Surrogate-model predictions

Q: What does ML-estimated r²SCAN+rVV10 give for Ga(010) on SrF2(110) (fluorite structure) (remark: this method failed a lab check: a work of adhesion's change between two substrates)?
A: The work of separation is 0.42 J/m².